SrHBr(001) (P4/nmm) with a GaSb(110) (F4̄3m) overlayer | ML-r2SCAN+rVV10 with HSE06 band edges | barrier height for electrons going from SrHBr to GaSb -1.9 eV